single-layer HfS2/CoSi2 (111) interface / ML-r²SCAN+rVV10 / ideal work of separation (unrelaxed): 0.40 J m⁻²
single-layer PdS2/PdTe2 interface / ML-r²SCAN+rVV10 / ideal work of separation (unrelaxed): 0.30 J m⁻²
single-layer GaSe/MoSi2 (110) interface / ML-r²SCAN+rVV10 / ideal work of separation (unrelaxed): 0.56 J m⁻²
single-layer GaSe/Sn (100) interface / ML-r²SCAN+rVV10 / ideal work of separation (unrelaxed): 0.32 J m⁻²
single-layer WSi2N4/graphite interface / ML-r²SCAN+rVV10 / ideal work of separation (unrelaxed): 0.35 J m⁻²
single-layer GaSe/ZrSiS interface / ML-r²SCAN+rVV10 / ideal work of separation (unrelaxed): 0.27 J m⁻²
single-layer phosphorene/TiN (100) interface / ML-r²SCAN+rVV10 / ideal work of separation (unrelaxed): 0.93 J m⁻²
monolayer ZrS2 on Co(10-10) / ML-r²SCAN+rVV10 / ideal work of separation (unrelaxed): 1.79 J m⁻²
single-layer MoSSe (S side down)/PdBi2 interface / ML-r²SCAN+rVV10 / ideal work of separation (unrelaxed): 0.40 J m⁻²
single-layer PdS2/Sn (101) interface / ML-r²SCAN+rVV10 / ideal work of separation (unrelaxed): 0.43 J m⁻²
single-layer Bi2Se3/Ru (11-20) interface / ML-r²SCAN+rVV10 / ideal work of separation (unrelaxed): 5.01 J m⁻²
single-layer ZrS3/Au (100) interface / ML-r²SCAN+rVV10 / ideal work of separation (unrelaxed): 0.63 J m⁻²
single-layer MoTe2/VS2 interface / ML-r²SCAN+rVV10 / ideal work of separation (unrelaxed): 0.35 J m⁻²
single-layer GaTe/Bi (0001) interface / ML-r²SCAN+rVV10 / ideal work of separation (unrelaxed): 0.23 J m⁻²
single-layer α-In2Se3 (tetrahedral In down)/Cu (111) interface / ML-r²SCAN+rVV10 / ideal work of separation (unrelaxed): 0.70 J m⁻²
single-layer WSe2/Pt (100) interface / ML-r²SCAN+rVV10 / ideal work of separation (unrelaxed): 1.27 J m⁻²
single-layer BiOI/AuIn2 (111) interface / ML-r²SCAN+rVV10 / ideal work of separation (unrelaxed): 0.30 J m⁻²
monolayer HfS2 on Zr(0001) / ML-r²SCAN+rVV10 / ideal work of separation (unrelaxed): 2.89 J m⁻²
single-layer MoSi2N4/Nb (110) interface / ML-r²SCAN+rVV10 / ideal work of separation (unrelaxed): 0.49 J m⁻²
monolayer GaSe on Ru(10-10) / ML-r²SCAN+rVV10 / ideal work of separation (unrelaxed): 1.25 J m⁻²
single-layer Bi2Se3/PdTe2 interface / ML-r²SCAN+rVV10 / ideal work of separation (unrelaxed): 0.30 J m⁻²
single-layer BiOCl/graphite interface / ML-r²SCAN+rVV10 / ideal work of separation (unrelaxed): 0.25 J m⁻²
monolayer WSSe (S side down) on Zn(0001) / ML-r²SCAN+rVV10 / ideal work of separation (unrelaxed): 0.45 J m⁻²
single-layer GaTe/Ti3C2Cl2 interface / ML-r²SCAN+rVV10 / ideal work of separation (unrelaxed): 0.21 J m⁻²
single-layer MoSSe (S side down)/V (110) interface / ML-r²SCAN+rVV10 / ideal work of separation (unrelaxed): 2.48 J m⁻²
single-layer arsenene/Ti (11-20) interface / ML-r²SCAN+rVV10 / ideal work of separation (unrelaxed): 6.25 J m⁻²
single-layer h-BN/CoSi2 (111) interface / ML-r²SCAN+rVV10 / ideal work of separation (unrelaxed): 0.29 J m⁻²
single-layer GaTe/Pd (111) interface / ML-r²SCAN+rVV10 / ideal work of separation (unrelaxed): 1.44 J m⁻²
monolayer ZrS2 on Cd(10-10) / ML-r²SCAN+rVV10 / ideal work of separation (unrelaxed): 0.52 J m⁻²
single-layer MoTe2/ZrSiS interface / ML-r²SCAN+rVV10 / ideal work of separation (unrelaxed): 0.32 J m⁻²
single-layer α-In2Se3 (octahedral In down)/Ag (111) interface / ML-r²SCAN+rVV10 / ideal work of separation (unrelaxed): 0.87 J m⁻²
single-layer MoS2/Sb (0001) interface / ML-r²SCAN+rVV10 / ideal work of separation (unrelaxed): 0.26 J m⁻²